{"formula": "amorphous Si0.89Zn0.11O1.89", "xc": "ML-DFT-r2SCAN", "remark": "a learned potential made the glass", "static dielectric constant": 4.34}
{"formula": "amorphous Al0.57Si0.28Ti0.15O1.72", "xc": "ML-DFT-r2SCAN", "remark": "a learned potential made the glass", "static dielectric constant": 8.2}
{"formula": "amorphous Mg0.85Ta0.15O1.23", "xc": "ML-DFT-r2SCAN", "remark": "a learned potential made the glass", "static dielectric constant": 12.5}
{"formula": "amorphous Si69Cr19B12 oxynitride with 7% N", "xc": "ML-DFT-r2SCAN", "remark": "a learned potential made the glass", "static dielectric constant": 4.88}